{"formula": "Ag2NaZn2H5C4O14", "sg": "No. 14", "xc": "ML-r2SCAN+SOC", "valence-band spin-splitting strength αv [eV Å]": 0.0000}
{"formula": "W5Cs2O16", "sg": "No. 190", "xc": "ML-r2SCAN+SOC", "valence-band spin-splitting strength αv [eV Å]": 0.0369}
{"formula": "BiP2O6F", "sg": "No. 11", "xc": "ML-r2SCAN+SOC", "valence-band spin-splitting strength αv [eV Å]": 0.0000}
{"formula": "Rb3AsP2N6", "sg": "No. 15", "xc": "ML-r2SCAN+SOC", "valence-band spin-splitting strength αv [eV Å]": 0.0000}